AuSc<sub>3</sub>N<sub>2</sub> (30-31) surface [P6<sub>3</sub>/mmc, hexagonal] by ML-r²SCAN => surface energy 1.46 J/m2
PdIn contact on ZnO(0001) by ML-r²SCAN => interface energy 1.15 J/m²
Ge<sub>2</sub>ScZn<sub>3</sub> [P-3m1] by ML-r²SCAN => plasma frequency 4.51 eV
BaCaBi4O10 [P-6m2] by ML-r²SCAN => predicted band gap 0.00 eV